# Neural-network predictions for real and hypothetical materials

We ran ML-r2SCAN on Ga2 In4 O21 Ti6 (P-1, #2) and found that its elastic constant C44 is 72.8 GPa.

When Al12 Eu3 Rh4 (P6_3/mmc, #194) is calculated with ML-r2SCAN, the elastic constant C44 is 77.5 GPa.

When Mo1 O8 Ta4 (P6_3/mmc, #194) is calculated with ML-r2SCAN, the elastic constant C44 is 100.6 GPa.

When Er1 K1 S2 (R-3m, #166) is calculated with ML-r2SCAN, the elastic constant C44 is 31.3 GPa.

We ran ML-r2SCAN on Mn1 Sc3 Sn3 (C2/m, #12) and found that its elastic constant C44 is 41.6 GPa.

When La2ScNbGa (C2/m) is calculated with ML-r2SCAN, the elastic constant C44 is 29.3 GPa.

When As1 La1 Pd2 Sn1 (P4/nmm, #129) is calculated with ML-r2SCAN, the elastic constant C44 is 37.8 GPa.

We ran ML-r2SCAN on Ba2 Cu2 Mg5 Y5 Zn6 (Amm2, #38) and found that its elastic constant C44 is 23.7 GPa.

When ZrRhZn (Cmcm) is calculated with ML-r2SCAN, the elastic constant C44 is 56.3 GPa.

We ran ML-r2SCAN+rVV10 on CoGa2S4 (P-3m1) and found that its elastic constant C44 is 12.4 GPa.

When Ga5 Mg1 Ni10 Rh6 Sc2 (P-3m1, #164) is calculated with ML-r2SCAN, the elastic constant C44 is 69.6 GPa.

We ran ML-r2SCAN on CaInSiS6 (P-31c) and found that its elastic constant C44 is 16.2 GPa.

When Se4 Sn1 Sr1 Zn1 (I-4, #82) is calculated with ML-r2SCAN+rVV10, the elastic constant C44 is 14.2 GPa.

When Au1 Ga4 La6 Ru4 (R-3m, #166) is calculated with ML-r2SCAN, the elastic constant C44 is 24.4 GPa.

When Ca3 Ni4 Ti4 (Pnnm, #58) is calculated with ML-r2SCAN, the elastic constant C44 is 32.1 GPa.

When I6 K2 Li1 Sc1 (P-3m1, #164) is calculated with ML-r2SCAN+rVV10, the elastic constant C44 is 4.2 GPa.

When Mg2Sc6GaNi3 (Cmcm) is calculated with ML-r2SCAN, the elastic constant C44 is 35.9 GPa.

When Ir13 Mg1 (Fm-3c, #226) is calculated with ML-r2SCAN, the elastic constant C44 is 226.4 GPa.

When Li5P (Cmmm) is calculated with ML-r2SCAN, the elastic constant C44 is 27.5 GPa.

We ran ML-r2SCAN on Ba1 Sr6 Ti1 Zn1 (C2/c, #15) and found that its elastic constant C44 is 7.8 GPa.

When Ga1 Si2 Ti2 Y3 (P4/mbm, #127) is calculated with ML-r2SCAN, the elastic constant C44 is 70.1 GPa.

When Ir3 La5 S16 Zn1 (P-1, #2) is calculated with ML-r2SCAN, the elastic constant C44 is 37.5 GPa.

We ran ML-r2SCAN+rVV10 on Ba3 S2 Te1 (Ima2, #46) and found that its elastic constant C44 is 19.7 GPa.

When Ba2 Ga4 Pd1 Zn3 (P-4m2, #115) is calculated with ML-r2SCAN, the elastic constant C44 is 31.1 GPa.